Neural-network predictions for real and hypothetical materials (not calculations)

compound & symmetry & system & theory & remark & result \\
\hline
Sn₃AgLa₂ & Fmmm, no. 69 & - & ML-r²SCAN & - & plasma energy ħω_p 2.38 eV \\
1L GaTe/Re(101̄0) & - & - & ML-r²SCAN+rVV10 & - & unrelaxed W_sep 1.98 J/m2 \\
1L PtSe₂/TiTe₂ & - & - & ML-r²SCAN+rVV10 & - & unrelaxed W_sep 0.28 J/m2 \\
Mo₃TlSe₃ (0001) & P6₃/m, no. 176 & - & ML-r²SCAN & - & fluorine adsorption energy calculated with the r²SCAN functional 0.09 eV \\
GaCa₂AsN₄ & I4̄, no. 82 & - & ML-r²SCAN & - & shear elastic modulus 50 GPa \\
Ir(001) bonded to LiYF₄(101) & - & - & ML-r²SCAN+rVV10 & this method failed a lab check & ideal work of separation 0.56 J/m2 \\
HgPd3O4 & Pm-3n & (310) surface & ML-r²SCAN & - & electron work function 5.26 eV \\
Au₃Ta₄Sm₉O₂₈ & P4̄2₁m, no. 113 & - & ML-r²SCAN & - & m_e* 1.77 m_e \\
Te(101̄0) on a BaTe(100) substrate & - & - & ML-r²SCAN+rVV10 with HSE06 band edges & - & valence-band edge of Te above that of BaTe 0.46 eV \\
amorphous SnMgO3 on GaN & - & - & ML-r²SCAN with hybrid band edges & a learned potential made the glass; this method failed a lab check & electron injection barrier -0.51 eV \\
YGa5CoIr12Pt3 & P4/mmm & - & ML-r²SCAN & - & shear elastic modulus 116 GPa \\
Pd₂Th₂Er₂Rb₂CS₇ & P1, no. 1 & - & ML-HSE06 & 4f levels left out & predicted E_gap 1.04 eV \\
Cs3OF & P21/m & interstitial F & ML-r²SCAN with HSE06 band edges & further charges may be stable & transition level ε(1−/0) measured from the VBM 0.92 eV \\
S₃I₂ & I4/mmm, no. 139 & 300 K & ML-r²SCAN & - & isotopically pure lattice thermal conductivity 0.77 W/(m K) \\
TaLi₃S₄ (0 0 1) & C2, no. 5 & - & ML-r²SCAN & - & specific surface energy 0.31 J/m2 \\
Hf₆NS (0001) & P6̄2m, no. 189 & - & an ML model of the study of adsorption in HSE06 (starting from r²SCAN's structures) & - & DFT-HSE06 adsorption energy of atomic hydrogen -1.37 eV \\
Fe2CuGe2 & Pmma & (100) surface & ML-r²SCAN & - & specific surface energy 1.53 J/m2 \\
Cu(001) bonded to CaO(001) & - & - & ML-r²SCAN+rVV10 with HSE06 band edges & - & electron barrier height 2.62 eV \\
InMoSc₂C & P3̄m1, no. 164 & - & ML-r²SCAN & - & orientation-averaged linear expansion coefficient α(300 K) 8.0 ppm/°C \\
Sb₅C₂N₃O₁₅ (101̄4) & R3̄c, no. 167 & - & ML-r²SCAN+U+rVV10 & - & IP 6.48 eV \\
glassy Al₀.₃₅Mg₀.₂₄Sc₀.₂₁Si₀.₂O₁.₄₈ & - & - & ML-r²SCAN & a learned potential made the glass & predicted gap with tail states 4.21 eV \\
monolayer phosphorene on Mo(110) & - & - & ML-r²SCAN+rVV10 & - & unrelaxed W_sep 4.83 J/m2 \\
Ga₉Nb₄Ti₈Na₆N₉ & P3̄m1, no. 164 & - & ML-r²SCAN & - & predicted E_gap 0.00 eV \\
La5P2CSe4 & C2/m & (010) surface, from the bulk band edges & ML-r²SCAN & - & IP 4.21 eV \\